compound & space group & functional & remark & result \\
\hline
Y2ReIr3 & R-3m & ML-r²SCAN & - & electrical resistivity at 300 K 41.3 μΩ-cm \\
Pd$_3$Sn deposited on ZnTe (001) & - & ML-r²SCAN & - & interface energy per unit area 0.79 J m⁻² \\
melt-quenched amorphous Ga$_{19}$Ge$_{32}$S$_{49}$ & - & ML-r2SCAN+D3 & a learned potential made the glass & ΔE$_f$ -0.33 eV atom⁻¹ \\
monolayer PtS2 on Zn(10-10) & - & ML-r2SCAN+rVV10 with HSE06 band edges & this method failed a lab check & n-type Schottky barrier 0.78 eV \\